1. AuGa2–H-terminated diamond (001) interface: ML-r2SCAN interfacial energy 0.91 J/m2
2. Mg5Ga2–AlN (0001) interface: ML-r2SCAN interfacial energy 1.51 J/m2
3. Re3B–ZnS (001) interface: ML-r2SCAN interfacial energy 2.05 J/m2
4. ScGe–CdZnTe2 (001) interface: ML-r2SCAN interfacial energy -0.07 J/m2
5. MgAg on AlP(110): ML-r2SCAN interfacial energy 0.77 J/m2
6. MgRh–InAs (001) interface: ML-r2SCAN interfacial energy 0.15 J/m2
7. Pt2Si on 3C-SiC(110): ML-r2SCAN interfacial energy 1.66 J/m2
8. C49-TiSi2 on β-Ga2O3(001): ML-r2SCAN interfacial energy -0.74 J/m2
9. ErSi–β-Ga2O3 (100) interface: ML-r2SCAN interfacial energy -4.16 J/m2
10. BaSi on InGaP2(001): ML-r2SCAN interfacial energy -0.66 J/m2
11. Nb6C5 on Ge(001): ML-r2SCAN interfacial energy 1.24 J/m2
12. Eu on InAlP2(001): ML-r2SCAN interfacial energy -2.60 J/m2
13. Hf2Au–GaN (10-10) interface: ML-r2SCAN interfacial energy -0.62 J/m2
14. AuSn–ZnTe (110) interface: ML-r2SCAN interfacial energy 0.63 J/m2
15. PtSn–GaAs (110) interface: ML-r2SCAN interfacial energy 0.84 J/m2
16. ScH2–Si (111) interface, with segregated As: ML-r2SCAN interfacial energy 0.36 J/m2
17. MgRh–6H-SiC (000-1) interface: ML-r2SCAN interfacial energy 1.15 J/m2
18. YSi–diamond (110) interface: ML-r2SCAN interfacial energy 3.74 J/m2
19. Bi–InGaP2 (001) interface: ML-r2SCAN interfacial energy 0.58 J/m2
20. AgZn–AlGaSb2 (110) interface: ML-r2SCAN interfacial energy 0.64 J/m2
21. LaIr5–GaP (110) interface: ML-r2SCAN interfacial energy -0.57 J/m2
22. NbSi2–β-Ga2O3 (010) interface: ML-r2SCAN interfacial energy 1.62 J/m2
23. TiCr2–CdSe (10-10) interface: ML-r2SCAN interfacial energy 0.36 J/m2
24. Ti2Ga3–Si (111) interface, with segregated Ge: ML-r2SCAN interfacial energy 0.81 J/m2